- Bi in Pd at 850 K: ML-r2SCAN meta-GGA free energy of segregation to grain boundaries -0.38 eV
- Ga in Au at 600 K: ML-r2SCAN meta-GGA free energy of segregation to grain boundaries -0.29 eV
- Pd alloyed with Sn (T = 450 K): ML-r2SCAN meta-GGA free energy of segregation to grain boundaries -0.27 eV
- Al alloyed with Hg (T = 650 K): ML-r2SCAN meta-GGA free energy of segregation to grain boundaries -0.43 eV